Estimated by a model fitted to DFT

ML-predicted r2SCAN+rVV10 predicts that orthorhombic Cu2SnTe3 (010) deposited on cubic ScAl3 (100) has a work of interfacial separation of 1.26 J m⁻².

ML-predicted r2SCAN+rVV10 gives orthorhombic CrSBr (001) deposited on trigonal GaAsO4 (01-12) a work of interfacial separation of 0.17 J m⁻².

ML-predicted r2SCAN+rVV10 predicts that tetragonal WSi2 (001) deposited on orthorhombic Ga (001) has a work of interfacial separation of 1.92 J m⁻².

ML-predicted r2SCAN+rVV10 gives hexagonal TaGe2 (0001) deposited on hexagonal AuSn (10-10) a work of interfacial separation of 1.71 J m⁻².

ML-predicted r2SCAN+rVV10 predicts that P-4m2 AlInP2(112) [zincblende (110)] on Pm-3m KMgF3(100) has a work of interfacial separation of 0.61 J m⁻².

ML-predicted r2SCAN+rVV10 predicts that Pm-3m PbTiO3(100) on P4/nmm WO3(001) has a work of interfacial separation of 0.74 J m⁻².

ML-predicted r2SCAN+rVV10 predicts that Cmcm ZrSi(111) on I4/mmm Gd2BiO2(103) has a work of interfacial separation of 1.52 J m⁻².

ML-predicted r2SCAN+rVV10 gives tetragonal In (101) deposited on trigonal GaAsO4 (0001) (remark: this method failed a lab check: work of separation) a work of interfacial separation of 1.23 J m⁻².

ML-predicted r2SCAN+rVV10 gives cubic HoTl (111) deposited on orthorhombic RuGa2 (001) (remark: this method failed a lab check: work of separation) a work of interfacial separation of 2.46 J m⁻².

ML-predicted r2SCAN+rVV10 predicts that hexagonal Re (0001) deposited on cubic HfW2 (111) has a work of interfacial separation of 5.73 J m⁻².

ML-predicted r2SCAN+rVV10 predicts that tetragonal Fe2B (001) deposited on cubic SrO (100) (remark: this method failed a lab check: work of separation) has a work of interfacial separation of 2.17 J m⁻².

ML-predicted r2SCAN+rVV10 predicts that P42/mnm MoO2(100) on Pnma SrCaGe(001) (remark: this method failed a lab check: work of separation) has a work of interfacial separation of 1.6 J m⁻².

ML-predicted r2SCAN+rVV10 predicts that cubic VN (100) deposited on orthorhombic SrRuO3 (010) has a work of interfacial separation of 3.72 J m⁻².

ML-predicted r2SCAN+rVV10 predicts that cubic TbMg (100) deposited on rhombohedral Sr3P2O8 (0001) (remark: this method failed a lab check: work of separation) has a work of interfacial separation of 1.19 J m⁻².

ML-predicted r2SCAN+rVV10 predicts that cubic AuZn (110) deposited on hexagonal BaAl2O4 (0001) (remark: this method failed a lab check: work of separation) has a work of interfacial separation of 1.33 J m⁻².

ML-predicted r2SCAN+rVV10 gives monoclinic Co2Al9 (101) deposited on hexagonal CrSb (0001) a work of interfacial separation of 2.19 J m⁻².

ML-predicted r2SCAN+rVV10 gives tetragonal TaNi2 (110) deposited on cubic BaF2 (111) (remark: this method failed a lab check: work of separation) a work of interfacial separation of 1.61 J m⁻².

ML-predicted r2SCAN+rVV10 gives hexagonal AlTi4N3 (0001) deposited on cubic ThTe (110) a work of interfacial separation of 2.71 J m⁻².

ML-predicted r2SCAN+rVV10 gives monoclinic CoGe (110) deposited on hexagonal Pt2Ge (10-10) a work of interfacial separation of 3.21 J m⁻².

ML-predicted r2SCAN+rVV10 gives trigonal Ag2F (10-10) deposited on cubic TiN (100) a work of interfacial separation of 2.04 J m⁻².

ML-predicted r2SCAN+rVV10 gives I4/mcm Mo5Si3(110) on P213 OsSi(110) (remark: this method failed a lab check: work of separation) a work of interfacial separation of 5.05 J m⁻².

ML-predicted r2SCAN+rVV10 gives orthorhombic Rb2Se3 (010) deposited on orthorhombic BaTiO3 (100) a work of interfacial separation of 0.75 J m⁻².

ML-predicted r2SCAN+rVV10 gives TaN (10-11) [P-6m2] deposited on cubic Pt (110) a work of interfacial separation of 5.5 J m⁻².

ML-predicted r2SCAN+rVV10 gives rhombohedral NiS (11-20) deposited on hexagonal Ti3SiC2 (0001) a work of interfacial separation of 4.12 J m⁻².